Estimates for ideal, clean interfaces

Crystal	Theory	Remark	Work of separation W<sub>sep</sub> [J/m2]
copper (100) [Fm-3m] deposited on iridium monosilicide (011) [Pnma]	ML-estimated r2SCAN+rVV10	-	3.09
Nb<sub>4</sub>N<sub>5</sub> (001) [I4/m] deposited on Mo<sub>3</sub>Al<sub>2</sub>C (100) [P4<sub>1</sub>32]	ML-estimated r2SCAN+rVV10	-	3.6
Fm-3m K2PtCl6(100) on P42/mmc PtS(101)	ML-estimated r2SCAN+rVV10	-	0.48
Fm-3m Yb(100) on P-1 CaGe2O5(010)	ML-estimated r2SCAN+rVV10	this method failed a lab check: work of separation	1.14
Ru<sub>2</sub>B<sub>3</sub> (10-12) [P6<sub>3</sub>/mmc] deposited on molybdenum dioxide (010) [P2<sub>1</sub>/c]	ML-estimated r2SCAN+rVV10	-	2.35
R-3m Y2C(10-14) on Fm-3m ThSe(100)	ML-estimated r2SCAN+rVV10	-	1.08
SrSn (010) [Cmcm] deposited on vanadium (100) [Im-3m]	ML-estimated r2SCAN+rVV10	-	1.35
SrMg<sub>2</sub>Bi<sub>2</sub> (10-11) [P-3m1] deposited on barium selenide (100) [Fm-3m]	ML-estimated r2SCAN+rVV10	-	0.73
Mn<sub>2</sub>Au (001) [I4/mmm] deposited on erbium (10-11) [P6<sub>3</sub>/mmc]	ML-estimated r2SCAN+rVV10	-	2.91
Pd<sub>5</sub>B<sub>2</sub> (201) [C2/c] deposited on germanium selenide (100) [Pnma]	ML-estimated r2SCAN+rVV10	this method failed a lab check: work of separation	1.51
hafnium silicate (110) [I4<sub>1</sub>/amd] deposited on zinc ferrite (100) [Fd-3m]	ML-estimated r2SCAN+rVV10	-	1.47
aluminum nitride (10-10) [P6<sub>3</sub>mc] deposited on SrZn<sub>2</sub>P<sub>2</sub> (10-11) [P-3m1]	ML-estimated r2SCAN+rVV10	-	1.02